{"formula": "Sr2IrTaO6", "sg": "P21/c", "xc": "ML-r2SCAN", "remark": "without LO-TO splitting", "top zone-centre optical mode [cm-1]": 831}
{"formula": "Al–Ba–O glass (36.4 at.% Al, 4.5 at.% Ba and 59.1 at.% O)", "xc": "ML-r2SCAN+rVV10", "remark": "a learned potential made the glass", "Young's modulus [GPa]": 122}
{"formula": "Zr–Ti–Ta–O glass (20.5 at.% Zr, 11.3 at.% Ti, 1.3 at.% Ta and 66.9 at.% O)", "xc": "ML-r2SCAN", "remark": "a learned potential made the glass", "DC dielectric constant": 25.4}
{"formula": "Ir", "sg": "Fm-3m", "case": "dilute Ga solute", "xc": "ML-r2SCAN", "solution enthalpy referenced to the pure solute element [eV]": -0.46}
{"formula": "Ba2Ce7O16", "sg": "R-3", "case": "temperature: 300", "xc": "ML-r2SCAN", "isotopically pure average lattice thermal conductivity at 300 K (r2SCAN, BTE) [W m-1 K-1]": 4.3}
{"formula": "WGeP₂(101̄4) surface", "sg": "No. 194", "xc": "ML-r2SCAN", "E_vac − EF [eV]": 4.82}
{"formula": "Sc₂Cu₂Sn(201) surface", "sg": "No. 127", "xc": "ML-r2SCAN", "E_surf [J m⁻²]": 1.32}
{"formula": "BiNbO₄", "sg": "No. 1", "case": "neutral oxygen vacancy (V_O), O-rich", "xc": "ML-r2SCAN", "formation energy [eV]": 3.96}
{"formula": "BaAgBiS₃(100) surface", "sg": "No. 11", "xc": "ML-r2SCAN", "valence band maximum below the vacuum level [eV]": 4.81}
{"formula": "SiTe glass (atomic ratio Si:Te = 17:83)", "xc": "ML-HSE06", "remark": "a learned potential made the glass", "predicted Eg excluding tail states [eV]": 1.42}
{"formula": "CdGe₂O₅(112̄) surface", "sg": "No. 15", "xc": "ML-r2SCAN+rVV10", "E_surf [J m⁻²]": 1.21}
{"formula": "amorphous Ge87Al13 oxynitride with 35% N", "xc": "ML-r2SCAN", "remark": "a learned potential made the glass", "predicted bandgap with tail states [eV]": 2.67}
{"formula": "GaNb₃O₉(110) surface", "sg": "No. 26", "case": "from the bulk band edges", "xc": "ML-r2SCAN", "valence band maximum below the vacuum level [eV]": 7.69}
{"formula": "calcite-type NiCO₃(101̄1) surface", "xc": "ML-r2SCAN+rVV10", "valence band maximum below the vacuum level [eV]": 6.57}
{"formula": "VCrNi3Se3O", "sg": "Amm2", "xc": "ML-r2SCAN", "plasma energy [eV]": 1.69}
{"formula": "Ac₃ZrN", "sg": "No. 221", "xc": "ML-PBEsol", "bulk modulus B [GPa]": 56}
{"formula": "BaScN₂(111) surface", "sg": "No. 64", "case": "from the bulk band edges", "xc": "ML-r2SCAN", "valence band maximum below the vacuum level [eV]": 2.40}
{"formula": "PbMoO₄", "sg": "No. 88", "xc": "ML-r2SCANh", "clamped-ion dielectric permittivity ε(∞)": 4.66}
{"formula": "glassy TaCoB (atomic ratio Ta:Co:B = 51:38:11)", "xc": "ML-r2SCAN", "remark": "a learned potential made the glass; the modulus is about 15% above a fully relaxed glass's", "Young's modulus [GPa]": 172}
{"formula": "Cu₄TiTe₄", "sg": "No. 215", "case": "titanium-on-copper antisite (Ti_Cu)", "xc": "ML-DD-RSH-CAM", "remark": "further charges may be stable", "(0/-) charge transition level above the VBM [eV]": 1.50}
{"formula": "ScMnO₃", "sg": "No. 62", "xc": "ML-HSE06", "clamped-ion dielectric permittivity ε(∞)": 5.18}
{"formula": "SrAgP", "sg": "No. 216", "xc": "ML-r2SCAN", "clamped-ion dielectric permittivity ε(∞)": 11.1}
{"formula": "Ba₂Sc₈In₂Ga₂O₃(211) surface", "sg": "No. 139", "xc": "ML-r2SCAN", "E_vac − EF [eV]": 2.88}
{"formula": "TaSe₂(101) surface", "sg": "No. 51", "xc": "ML-rev-vdW-DF2", "E_vac − EF [eV]": 5.47}
{"formula": "Li₈Ta₂O₉", "sg": "No. 2", "xc": "ML-r2SCAN", "clamped-ion dielectric permittivity ε(∞)": 3.43}
{"formula": "Zr–Si–Ti–O glass (25.3 at.% Zr, 6.3 at.% Si, 1.7 at.% Ti and 66.7 at.% O)", "xc": "ML-r2SCAN+rVV10", "remark": "a learned potential made the glass", "Young's modulus [GPa]": 122}
{"formula": "P₄O₇Te(210) surface", "sg": "No. 14", "xc": "ML-r2SCAN+rVV10", "E_surf [J m⁻²]": 0.16}
{"formula": "GeSbSeS glass (atomic ratio Ge:Sb:Se:S = 22:46:27:5)", "xc": "ML-r2SCAN+rVV10", "remark": "a learned potential made the glass", "mass per unit volume [g/cm^3]": 5.37}
{"formula": "AgAu₇In₂Sb₂", "sg": "No. 12", "xc": "ML-r2SCAN", "plasma energy [eV]": 5.36}
{"formula": "Th₅CdGe₄(011̄5) surface", "sg": "No. 160", "xc": "an ML model of the study of adsorption in HSE06 (starting from r2SCAN's structures)", "N adsorption energy (HSE06) [eV]": -2.43}
{"formula": "SnSbBSe₄", "sg": "No. 166", "xc": "ML-r2SCAN and r2SCAN+rVV10", "clamped-ion dielectric permittivity ε(∞)": 12.3}
{"formula": "Zn2In2O5", "sg": "Ima2", "case": "(010) surface", "xc": "an ML model of the study of adsorption in HSE06 (starting from r2SCAN's structures)", "O adsorption energy (HSE06) [eV]": 3.20}